Task: estimate the ML-r2SCAN+U result for Ra₃CoAg₃O₈ (C2/m).
Answer: plasma frequency 1.88 eV

Q: What does ML-r2SCAN meta-GGA give for Al₄Pt₃RhY₂ (P4̄m2)?
A: The plasma frequency is 4.31 eV.